BiBHfO5 (C2/c)
functional: ML-DFT (r2SCAN)
hole mass: 1.12 m_e

C3Ge2Ti4 (P-3m1, trigonal)
functional: ML-DFT (r2SCAN)
mean linear thermal expansion at 300 K: 8.4 ppm/K